{"formula": "Ge3O4", "sg": "No. 135", "case": "chlorine replacing oxygen", "xc": "ML-HSE", "remark": "further charges may be stable", "charge-state transition level (0/1-) referenced to the VBM [eV]": 2.53}
{"formula": "MgBa4O5", "sg": "No. 156", "xc": "ML-r²SCANh", "static ε_r": 21.1}
{"formula": "CuCo4O5", "sg": "No. 2", "xc": "ML-r²SCAN", "high-frequency dielectric constant": 7.04}
{"formula": "two-layer Sr2Ga2S5 slab", "xc": "ML-r²SCAN+rVV10", "remark": "this method failed a lab check", "work of adhesion (W_ad) [J/m²]": 0.316}